Machine-learning estimates, not calculations

With ML-predicted DFT-r2SCAN, we obtain for Mgᵢ diffusion in 3C-SiC in F4̄3m (doubly positive) a migration barrier of 2.41 eV. With ML-estimated DFT-HSE06, we obtain for Pdᵢ diffusion in polar orthorhombic HfO₂ in Pca2₁ (net charge +4) a migration barrier of 3.3 eV. With ML-estimated DFT-HSE06, we obtain for yttrium-vacancy-assisted migration of yttrium-site calcium in rhombohedral YOF in R3̄m (net charge -4) a migration barrier of 2.84 eV. Calculations on Hfᵢ diffusion in θ-Al₂O₃ in C2/m (net charge 0) with estimated DFT-r2SCAN yield a migration barrier of 1.12 eV. Calculations on Snᵢ diffusion in bixbyite Sc₂O₃ in Ia3̄ (doubly positive) with surrogate DFT-r2SCAN yield a migration barrier of 1.58 eV. Calculations on Sn migration by the vacancy mechanism in ZrO2 in P42/nmc (tetragonal, on Zr's site, paired with a vacancy of Zr, charge -4) with ML-estimated DFT-HSE06 yield a migration barrier of 3 eV.